monoclinic CsBiSnTe$_3$ [P2$_1$/m, No. 11] by ML-r²SCAN+rVV10 -> shear modulus μ 11.5 GPa
Zr$_{0.51}$Al$_{0.36}$Ti$_{0.13}$O$_x$ glass by ML-r²SCAN+rVV10 (remark: a learned potential made the glass) -> E$_{form}$ -3.47 eV per atom
TeSO4 [Cc], Sb on Te's site by an ML model of the study of a defect (r²SCAN, against HSE06's band edges) (remark: further charges may be stable) -> ΔE$_f$ of the defect at midgap under optimal growth conditions for its formation 0.25 eV
rhombohedral Bi [R$\bar{3}$m, No. 166], iron dissolved at low concentration by ML-r²SCAN+rVV10 -> heat of solution ΔH$_{sol}$ from the pure element 2.13 eV
amorphous Al66Mg24As10 oxide by an ML model of a learned potential -> mass per unit volume 3.03 g/cm3
Sc4BiAsSe2 [P2/m] by ML-r²SCAN+rVV10 -> estimated energy gap 0.00 eV
monoclinic Zn$_4$V$_2$O$_9$ [P2$_1$, No. 4], palladium at an interstitial site by ML-HSE06 (remark: further charges may be stable) -> (+/0) thermodynamic transition level above the valence band edge 2.54 eV
silicon-nitrogen glass (56 at.% Si and 44 at.% N, 3.186 g/cm3) by ML-r²SCAN+rVV10 (remark: a learned potential made the glass) -> Young's modulus E 253 GPa
orthorhombic Nb$_4$C$_2$As [Cmcm, No. 63] by ML-r2SCAN -> K$_0$ 231 GPa
amorphous Ge36Se26Te38 by ML-r2SCAN (remark: a learned potential made the glass) -> ε(0) 18.4
triclinic Cu$_2$MnAsO$_6$ [P1, No. 1], (1$\bar{1}$0) slab, from the bulk band edges by ML-r²SCAN+U -> E$_{vac}$ − E$_{VBM}$ 6.14 eV
amorphous Se89Si11 oxide by ML-r²SCAN+rVV10 (remark: a learned potential made the glass) -> Young's modulus E 37.7 GPa